YV2Te6 (space group P-1)
functional: ML-HSE06
predicted E_gap: 0.0 eV

C14H18Cl2N2O2Ti (space group Cc)
functional: ML-HSE06
predicted E_gap: 3.8 eV

In2Hf2O7 (space group C2/m)
functional: ML-G0W0 with spin-orbit coupling
predicted E_gap: 5.0 eV

Ge12H26Br2CaN6O8 (space group P-1)
functional: ML-HSE06
predicted E_gap: 3.9 eV

Ba2MnNiSe5 (space group Cmc2_1)
functional: ML-HSE06
predicted E_gap: 0.0 eV

ordered Cs0.4Rb0.6Cl (space group C2)
functional: ML-HSE06
predicted E_gap: 6.2 eV

BiAg2AsS4 (space group Pmn21)
functional: ML-HSE06
predicted E_gap: 1.8 eV

LiTaP2O6(P2O7) (space group P2_12_12_1)
functional: an ML model of an optimally tuned hybrid with spin-orbit coupling
predicted E_gap: 7.2 eV

Ta2Se5 (space group Cmmm)
functional: ML-HSE06
predicted E_gap: 0.0 eV

CsGdPuO3 (space group Cmcm)
functional: ML-HSE06
predicted E_gap: 0.0 eV

PbBi2MgIn2O9 (space group P3c1)
functional: ML-HSE06
predicted E_gap: 3.0 eV

Ca2TaVO6 (space group P2_1/m)
functional: ML-GW (G0W0@r²SCAN)
predicted E_gap: 1.5 eV